formula; functional; remark; work of interfacial separation [J/m^2]
InGaAs2(100) [zincblende (110)] grown on AlN(10-10), lattice match 2; ML-r2SCAN+rVV10; this method failed a lab check; 1.21